Surrogate-model predictions

According to ML-estimated r²SCAN+rVV10, TiGe2(010) [Fddd] deposited on IrGe(001) [Pnma] has a work per unit area to separate the interface into two free surfaces of 2.57 J/m².
At the ML-estimated r²SCAN+rVV10 level, ScPd3(110) [Pm-3m] deposited on Cu(111) [Fm-3m] shows a work per unit area to separate the interface into two free surfaces of 3.23 J/m².
According to ML-estimated r²SCAN+rVV10, CoCr2O4(100) [Fd-3m] deposited on ThOSe(001) [P4/nmm] has a work per unit area to separate the interface into two free surfaces of 1.76 J/m².
According to ML-estimated r²SCAN+rVV10, CoSn(20-21) [P6/mmm] deposited on Al2Ge2O7(11-1) [C2/c] (remark: this method failed a lab check: work of separation) has a work per unit area to separate the interface into two free surfaces of 1.04 J/m².